Surrogate-model predictions for real and hypothetical materials

- (11-20)-oriented HfPt5 surface in P6/mmm, #191: ML-r²SCAN vacuum work function 5.05 eV
- Hf3Pd4P3 in Pnma, #62: ML-GGA-PBEsol electron-phonon resistivity at 300 K 125 uOhm cm
- InGe3N5 in P-6, #174: ML-r²SCAN ΔH_f 0.00 eV atom⁻¹
- P-3m1 SrMg2Bi2(0001) on P-3m1 Ag2BaS2(0001): ML-r²SCAN+rVV10 with HSE06 band edges valence band lineup (film measured from the substrate) 1.68 eV
- Y2Ru2Zn3 in C2/m, (010) surface: ML-r²SCAN vacuum work function 3.70 eV
- LuSnO3 in Cmc21: ML-r²SCAN shear modulus G 46.4 GPa
- a-(ZrO2)0.571(Al2O3)0.221(La2O3)0.207: ML-r²SCAN+rVV10 (remark: a learned potential made the glass) formation energy relative to the pure elements -3.59 eV atom⁻¹
- PtSi(101) (Pnma) on SrTiO3(100) (Pm-3m), fit 2: ML-r²SCAN+rVV10 with HSE06 band edges (remark: this method failed a lab check) barrier height Φ_Bn 0.38 eV
- Cu2CdSnSe2S2 in C2, #5, point defect Ag_{i}: an ML model of the study of a defect (r²SCAN, against HSE06's band edges) (remark: further charges may be stable) defect formation energy E_f (E_F at midgap, most favorable chemical potentials) 1.12 eV
- Ba2SiO4 in Pnma, #62, point defect W_{O}: ML-r²SCAN with HSE06 band edges (remark: further charges may be stable) charge-state transition level (−/0) referenced to the VBM 4.34 eV
- Ca2YTlSiSe2O12 in P-3m1, #164: ML-r²SCAN electron effective mass m* 0.77 m₀
- ErCu4Ge2 in P42/mnm, #136: ML-r²SCAN ΔH_f -0.36 eV atom⁻¹
- Ba3(PO4)2 in R-3m, #166, point defect La_{Ba}, growth conditions giving the lowest defect formation energy: ML-r²SCAN with HSE06 band edges (remark: further charges may be stable) ΔH_f (E_F = E_VBM + E_g/2) -0.14 eV
- Ba2ZnTeS5 in Cmc21, #36: ML-r²SCAN+rVV10 predicted electronic band gap 0.63 eV
- Nb3Se4(10-10) (P63/m) on ZnCN2(110) (I-42d): ML-r²SCAN+rVV10 with HSE06 band edges (remark: this method failed a lab check) barrier height Φ_Bn 2.30 eV
- C2H3Cd2N3O5S in C2/c, #15: ML-r²SCAN electron effective mass m* 0.73 m₀